- ZnGa$_3$SN$_3$ (space group P1), sulfur antisite on the nitrogen site: ML-hybrid DFT (HSE06) (remark: further charges may be stable) transition level ε(+/0) measured from the VBM 2.96 eV